Machine-learning estimates, not calculations

Formula; Symmetry; System; Method; Remark; Result
4H-SiC; -; nearest-neighbour configuration of K at a site normally held by C and C at a site normally held by Si; surrogate HSE06; shallow levels aren't counted; +3/+2 level, VBM-referenced 0.54 eV
monoclinic HfO2; P21/c; complex of a Mg atom occupying a Hf site and Se in place of one O atom; ML-HSE06; shallow levels aren't counted; transition level above valence band (0/-2) 2.55 eV
β-Ga2O3; -; Cu on Ga's site next to F on O's site; ML-HSE06; shallow levels aren't counted; ε(0/-1) above the valence band maximum 2.39 eV